Estimates, from a fitted model

For each compound: ML-estimated bulk modulus [GPa]; ML-estimated melting temperature T_m [K]; ML-estimated Debye temperature [K]; ML-estimated room-temperature thermal conductivity [W/(m K)]
AuCo3: 170 1500 319 56
Ho2Mn2S7: 67 1400 294 1.88
Rh0.01Co0.99I2O6: 30 770 237 1.71
Al0.995Co0.005HO2: 150 1400 984 10.4
C2CrNi: 210 1600 636 18.0
Cl2F25Mn2O4Sb3: 16 410 206 1.04
C30I6H16: 11 600 199 2.85
Cl3LuO11Si: 37 630 316 1.96
CdCs18Mn3Se13: 18 1000 123 0.58
CaCo2O6W (space group P21/c): 150 1800 433 2.84
BaCo2O6Re: 100 1500 334 2.65
C3F8: 6.5 160 198 2.47
AlCCsO4 (space group Pna21): 33 1200 306 1.59
Au3Ni2Sc3: 130 1500 265 20.6
PtH (space group Fm-3m): 220 1000 256 43.8
Cu2Na7O6: 50 1100 380 3.21